ML estimates (not simulated directly).

According to ML-r2SCAN+rVV10, W (110) on litharge-type PbO (001) (remark: this method failed a lab check) has a reversible work per unit area to separate the interface into two free surfaces of 1.1 J/m2.

According to ML-r2SCAN+rVV10, W (110) on tugarinovite-type MoO₂ (010) (remark: this method failed a lab check) has a reversible work per unit area to separate the interface into two free surfaces of 3.2 J/m2.

At the ML-r2SCAN+rVV10 level, CuAu (101) on monoclinic tungsten trioxide-type WO₃ (010) (remark: this method failed a lab check) shows a reversible work per unit area to separate the interface into two free surfaces of 0.6 J/m2.

At the ML-r2SCAN+rVV10 level, Pd (111) on anti-rutile-type Ti₂N (101) (remark: this method failed a lab check) shows a reversible work per unit area to separate the interface into two free surfaces of 4.0 J/m2.

At the ML-r2SCAN+rVV10 level, Cu (001) on B-terminated aluminium diboride-type TiB₂ (0001) (remark: this method failed a lab check) shows a reversible work per unit area to separate the interface into two free surfaces of 4.2 J/m2.

At the ML-r2SCAN+rVV10 level, Ir (001) on B-terminated aluminium diboride-type HfB₂ (0001) (remark: this method failed a lab check) shows a reversible work per unit area to separate the interface into two free surfaces of 5.7 J/m2.

According to ML-r2SCAN+rVV10, Ir (111) on orthorhombic perovskite-type NaTaO₃ (010) (remark: this method failed a lab check) has a reversible work per unit area to separate the interface into two free surfaces of 0.7 J/m2.

At the ML-r2SCAN+rVV10 level, Cu (111) on Al-terminated aluminium diboride-type AlB₂ (0001) (remark: this method failed a lab check) shows a reversible work per unit area to separate the interface into two free surfaces of 3.1 J/m2.

According to ML-r2SCAN+rVV10, NiAl (110) on MnP-type IrSi (011) (remark: this method failed a lab check) has a reversible work per unit area to separate the interface into two free surfaces of 3.0 J/m2.

According to ML-r2SCAN+rVV10, Al (111) on ilmenite-type MgTiO₃ (0001) (remark: this method failed a lab check) has a reversible work per unit area to separate the interface into two free surfaces of 0.9 J/m2.

According to ML-r2SCAN+rVV10, Sn(100) on Ga-ended Ti2GaC(0001) (211 MAX structure) (remark: this method failed a lab check) has a reversible work per unit area to separate the interface into two free surfaces of 1.5 J/m2.

According to ML-r2SCAN+rVV10, Y (0001) on Sn-terminated orthorhombic perovskite-type CaSnO₃ (010) (remark: this method failed a lab check) has a reversible work per unit area to separate the interface into two free surfaces of 4.5 J/m2.

At the ML-r2SCAN+rVV10 level, Y(0001) on LaScO3(100) (orthorhombic perovskite structure) (remark: this method failed a lab check) shows a reversible work per unit area to separate the interface into two free surfaces of 1.9 J/m2.

According to ML-r2SCAN+rVV10, Ag (001) on tugarinovite-type WO₂ (100) (remark: this method failed a lab check) has a reversible work per unit area to separate the interface into two free surfaces of 1.2 J/m2.

According to ML-r2SCAN+rVV10, Co (0001) on MnP-type NiGe (011) (remark: this method failed a lab check) has a reversible work per unit area to separate the interface into two free surfaces of 2.9 J/m2.

At the ML-r2SCAN+rVV10 level, Cu(001) on MoB(112) (α-MoB structure) (remark: this method failed a lab check) shows a reversible work per unit area to separate the interface into two free surfaces of 3.6 J/m2.

At the ML-r2SCAN+rVV10 level, Ir (001) on molybdenum disilicide-type WSi₂ (110) (remark: this method failed a lab check) shows a reversible work per unit area to separate the interface into two free surfaces of 5.6 J/m2.

At the ML-r2SCAN+rVV10 level, Sb (0001) on Co2Si-type Ni₂Si (210) (remark: this method failed a lab check) shows a reversible work per unit area to separate the interface into two free surfaces of 1.3 J/m2.

According to ML-r2SCAN+rVV10, Pd (001) on MoSi-terminated A15-type Mo₃Si (001) (remark: this method failed a lab check) has a reversible work per unit area to separate the interface into two free surfaces of 4.6 J/m2.

According to ML-r2SCAN+rVV10, V (110) on FeB-type ZrSi (111) (remark: this method failed a lab check) has a reversible work per unit area to separate the interface into two free surfaces of 4.0 J/m2.

At the ML-r2SCAN+rVV10 level, Pb (111) on In₂O₃ (0001) (corundum type) (remark: this method failed a lab check) shows a reversible work per unit area to separate the interface into two free surfaces of 1.0 J/m2.

At the ML-r2SCAN+rVV10 level, Bi (0001) on Mo-terminated A15-type Mo₃Si (110) (remark: this method failed a lab check) shows a reversible work per unit area to separate the interface into two free surfaces of 2.2 J/m2.

According to ML-r2SCAN+rVV10, TiN (001) on rock salt-type CaO (110) (remark: this method failed a lab check) has a reversible work per unit area to separate the interface into two free surfaces of 1.3 J/m2.

At the ML-r2SCAN+rVV10 level, La (001) on TiO₂ (100) (rutile type) (remark: this method failed a lab check) shows a reversible work per unit area to separate the interface into two free surfaces of 2.1 J/m2.

At the ML-r2SCAN+rVV10 level, Ag (111) on wolframite-type InTaO₄ (010) (remark: this method failed a lab check) shows a reversible work per unit area to separate the interface into two free surfaces of 1.0 J/m2.

At the ML-r2SCAN+rVV10 level, Sc (0001) on Ru-terminated caesium chloride-type RuSi (111) (remark: this method failed a lab check) shows a reversible work per unit area to separate the interface into two free surfaces of 4.0 J/m2.

According to ML-r2SCAN+rVV10, Fe (110) on C-terminated ζ-Fe2N-type W₂C (110) (remark: this method failed a lab check) has a reversible work per unit area to separate the interface into two free surfaces of 3.9 J/m2.

At the ML-r2SCAN+rVV10 level, Nb (110) on orthorhombic perovskite-type CaSnO₃ (001) (remark: this method failed a lab check) shows a reversible work per unit area to separate the interface into two free surfaces of 3.7 J/m2.

According to ML-r2SCAN+rVV10, Ti (0001) on berlinite-type GaPO₄ (011̄2) (remark: this method failed a lab check) has a reversible work per unit area to separate the interface into two free surfaces of 3.1 J/m2.

According to ML-r2SCAN+rVV10, V (110) on rutile-type MgF₂ (101) (remark: this method failed a lab check) has a reversible work per unit area to separate the interface into two free surfaces of 1.0 J/m2.

According to ML-r2SCAN+rVV10, Na (110) on antifluorite-type Na₂O (110) (remark: this method failed a lab check) has a reversible work per unit area to separate the interface into two free surfaces of 0.6 J/m2.

According to ML-r2SCAN+rVV10, Au (111) on zabuyelite-type Li₂CO₃ (001) (remark: this method failed a lab check) has a reversible work per unit area to separate the interface into two free surfaces of 0.4 J/m2.